Crystal & Symmetry & Method & Compressional wave velocity [km s⁻¹] \\
\hline
orthorhombic BaSrMgSbP & Cmc2$_1$ & ML-r2SCAN+rVV10 & 4.13 \\
trigonal TiRh$_2$Zn & P3$_1$21 & ML-r2SCAN & 5.68 \\
orthorhombic Ti$_7$NbAs$_{16}$ & Pnma & ML-r2SCAN & 5.84 \\
trigonal SnTe$_2$ & P-3m1 & ML-r2SCAN+rVV10 & 2.68 \\
rhombohedral Y$_8$PtTe$_4$Se$_3$ & R-3m & ML-r2SCAN+rVV10 & 4.34 \\
monoclinic Zn$_8$Ge$_2$As & C2/m & ML-r2SCAN & 3.89 \\
monoclinic Ti$_2$ZrFe$_2$La$_2$As$_4$ & Pm & ML-r2SCAN & 5.02 \\
NdIn2B2Rh8C2 & Pm-3m & ML-r2SCAN & 5.66 \\